ML estimates for materials that may not exist (not first-principles results):

GeO16Ti7 (P3121, trigonal); ML-DFT-r2SCAN; longitudinal piezoelectric g constant maximised over direction 21 mV m/N
Ca2SnO4 (dicalcium stannate) (P4122, tetragonal); ML-DFT-r2SCAN; longitudinal piezoelectric g constant maximised over direction 2 mV m/N
BiCu3In3Ir3S6 (P212121, orthorhombic); ML-r2SCAN and PBEsol+U; longitudinal piezoelectric g constant maximised over direction 6 mV m/N
Ga2MgN4Si (I-42m, tetragonal); ML-DFT-r2SCAN; longitudinal piezoelectric g constant maximised over direction 26 mV m/N
zinc gallium aluminum telluride Zn3GaAlTe6 (R3, rhombohedral); ML-DFT-r2SCAN; longitudinal piezoelectric g constant maximised over direction 15 mV m/N
AlInO6Te (P312, trigonal); ML-r2SCAN+U; longitudinal piezoelectric g constant maximised over direction 6 mV m/N
SrAl4O7 (strontium dialuminate) (Pmn21, orthorhombic); ML-DFT-r2SCAN; longitudinal piezoelectric g constant maximised over direction 176 mV m/N
Co7H6O4F4 (I213); ML-r2SCAN+U and HSE06; longitudinal piezoelectric g constant maximised over direction 11 mV m/N
CuMgScTe4Tl2 (R3m, rhombohedral); ML-DFT-r2SCAN; longitudinal piezoelectric g constant maximised over direction 60 mV m/N
MoO4Te (Cc, monoclinic); ML-DFT-r2SCAN; longitudinal piezoelectric g constant maximised over direction 182 mV m/N
NaCr5S8 (Cm); ML-DFT-r2SCAN; longitudinal piezoelectric g constant maximised over direction 23 mV m/N
strontium calcium gallium oxide SrCaGa4O8 (Imm2, orthorhombic); ML-DFT-r2SCAN; longitudinal piezoelectric g constant maximised over direction 112 mV m/N
BO4SrY (P-62m, hexagonal); ML-r2SCAN+U and HSE06; longitudinal piezoelectric g constant maximised over direction 26 mV m/N
cadmium titanium aluminum selenide Cd3TiAlSe6 (R3, rhombohedral); ML-DFT-r2SCAN; longitudinal piezoelectric g constant maximised over direction 56 mV m/N
IrO12S3Sn (Aea2, orthorhombic); ML-DFT-r2SCAN; longitudinal piezoelectric g constant maximised over direction 49 mV m/N
stannite CuInSe4Zn2; ML-DFT-r2SCAN; longitudinal piezoelectric g constant maximised over direction 9 mV m/N